Rough figures, taken from calculations and perturbed at random.

For reference, the approximate HSE06 hybrid DFT binding energy of the complex for neutral pair from neutral constituents (energy released on pairing) for a Zn_{Ga}-O_{P} pair in gallium phosphide is 2.02 eV.
In the approximate HSE06 hybrid DFT description of Mg on B's site next to a vacancy of B in BN (F-43m) (remark: Mg_B–v_B(0) can rearrange into a lower defect; Mg_B–v_B can rearrange into a lower defect), the binding energy of the complex for neutral pair from neutral constituents (energy released on pairing) is 1.7 eV.
The approximate HSE06 hybrid DFT result for the binding energy of the complex for neutral pair from neutral constituents (energy released on pairing) of a Li_{i}-Lu_{Hf} pair in monoclinic hafnium oxide is 5.37 eV.
With exchange and correlation described by approximate HSE06 hybrid DFT, the binding energy of the complex for neutral pair from neutral constituents (energy released on pairing) for As on Si's site next to S on O's site in alpha-quartz SiO2 (P3221) is 1.53 eV.
[approximate HSE06 hybrid DFT] The binding energy of the complex for neutral pair from neutral constituents (energy released on pairing) for a V_{B}-C_{B} pair in cubic boron nitride (F-43m) is 4.3 eV.
The approximate HSE06 hybrid DFT value of the binding energy of the complex for neutral pair from neutral constituents (energy released on pairing) for a Li_{i}-V_{Ge} pair in germanium (remark: the atom fills the vacancy) is 0.7 eV.
We consider a Ga_{i}-Sc_{Ga} pair in gallium nitride (remark: the host may rearrange around Sc_Ga–Ga_i(0)), for which the approximate HSE06 hybrid DFT binding energy of the complex for neutral pair from neutral constituents (energy released on pairing) is about 0.27 eV.
The approximate HSE06 hybrid DFT prediction for the binding energy of the complex for neutral pair from neutral constituents (energy released on pairing) of a H_{i}-Ca_{Zr} pair in monoclinic zirconia (P21/c) (remark: the host may rearrange around Ca_Zr(0)) is 3.54 eV.
Note on a N_{O}-Al_{Zn} pair in monoclinic IGZO (P2/m, alloy with ordered site occupancy): binding energy of the complex for neutral pair from neutral constituents (energy released on pairing) with approximate HSE06 hybrid DFT is about 1.60 eV.
What does approximate HSE06 hybrid DFT give for the binding energy of the complex for neutral pair from neutral constituents (energy released on pairing) of Zn on In's site next to a vacancy of P in zinc-blende InP (F-43m)? 1.9 eV.
We report the approximate HSE06 hybrid DFT binding energy of the complex for neutral pair from neutral constituents (energy released on pairing) for a F_{i}-Sn_{Ga} pair in monoclinic IGZO (P2/m, alloy with ordered site occupancy) (remark: F_i can rearrange into a lower defect) as 2.9 eV.
[approximate HSE06 hybrid DFT] The binding energy of the complex for neutral pair from neutral constituents (energy released on pairing) for a Zn_{Ga}-Ca_{Ga} pair in gallium nitride is 0.52 eV.
Going by approximate HSE06 hybrid DFT, the binding energy of the complex for neutral pair from neutral constituents (energy released on pairing) for a V_{Al}-Mg_{Al} pair in aluminum nitride (remark: Mg_Al–v_Al can rearrange into a lower defect; v_Al can rearrange into a lower defect) should be 0.7 eV.
